So the ML-estimated total thermal conductivity of Li12P5 is 2.6 W/(m K).
So the ML-estimated heat of formation of Eu$_{0.63}$Ba$_{0.37}$O is -3.13 eV/atom.
So the ML-estimated bulk modulus of orthorhombic Mn$_{0.02}$Ba$_{1.98}$Bi$_{3}$ (Immm) is 36 GPa.
So the ML-estimated E_g of Co$_{6}$PO$_{5}$Br is 2.2 electronvolts.
So the ML-estimated E_g of Ti$_{0.993}$Nb$_{0.007}$O$_{2}$ is 3.0 electronvolts.
So the ML-estimated E_g of NdMnCuO3 is 3.0 electronvolts.
So the ML-estimated melting point T_m of NI$_{3}$ is 250 K.
So the ML-estimated melting point T_m of SnCoCs$_{3}$I$_{9}$ is 710 K.